A fitted model's guesses for possibly hypothetical materials (not first-principles results).

Compound  Space group  Functional  Remark  Result
Sn (101) on top of cubic BN (110)  -  ML-r²SCAN+rVV10  this method failed a lab check  work of separation 0.44 J/m²
In3Zr6N4  P63/mmc  ML-r2SCAN  -  phonon-limited resistivity at 300 K 56 μΩ cm
HfMnTc2MoRh5  Amm2  ML-r2SCAN  -  shear modulus 115 GPa
glassy Si0.62Ti0.38O2  -  ML-r2SCAN  a learned potential made the glass  predicted gap with tail states 3.36 eV
NaCa2TcN4  Pmn21  ML-r2SCAN  -  bulk modulus 70 GPa
Lu3Ge8B9H4O32  Pm  ML-r2SCAN  -  bulk modulus 106 GPa
MnSb on AlGaN2(0001)  -  ML-r²SCAN with HSE06 band edges  this method failed a lab check  electron barrier 1.46 eV
C17H20N2O  P1  ML-r²SCAN+rVV10  -  mean electron mass 6.1 m_e
CaGeP2  I-42d  ML-r2SCAN  -  electronic permittivity by r2SCAN 8.9
melt-quenched amorphous Ta0.51Zr0.49  -  ML-r2SCAN  a learned potential made the glass  density 10.89 g/cm³
TaTi2Mn4Ir9Pt2  P-3m1  ML-r2SCAN  -  bulk modulus 258 GPa
non-crystalline In<sub>11</sub>Sb<sub>17</sub>Se<sub>72</sub> (at.%)  -  ML-r2SCAN  a learned potential made the glass  static dielectric constant 20.6
PtAl2 on Ge (001)  -  ML-r2SCAN  -  interface energy 0.97 J/m²
crystalline RuTi on amorphous HfSiO4 with 2 O/nm² between them  -  ML-r2SCAN  a learned potential made the glass  unrelaxed work of separation 2.55 J/m²
ScNbO4 (010) on top of PbS (110)  -  ML-r²SCAN+rVV10  this method failed a lab check  work of separation 0.54 J/m²
LaS (100)/Sr2GeSe4 (010)  -  ML-r²SCAN+rVV10 with HSE06 band edges  this method failed a lab check  electron barrier 0.32 eV